Ag3U4O12 [Im-3m] | ML-HSE06 hybrid DFT | estimated band gap: 1.74 eV
SmHS [P63/mmc] | ML-HSE06 hybrid DFT (remark: 4f levels left out) | estimated band gap: 2.81 eV